Compound & Space group & Method & Direct absorption onset at α = 1 μm⁻¹ [eV] \\
\hline
BiBaO$_{2}$I & Cmcm & ML-r2SCAN shifted to the HSE06 gap + spin-orbit coupling & 4.00 \\
tetragonal niobium oxide phosphate & - & ML-r2SCAN+rVV10 shifted to the HSE06 gap & 5.12 \\
InKPo$_{2}$ & I4/mcm & ML-r2SCAN shifted to the HSE06 gap + spin-orbit coupling & 1.28 \\
K2PbI4 & Cmmm & ML-r2SCAN+rVV10 shifted to the HSE06 gap & 3.96 \\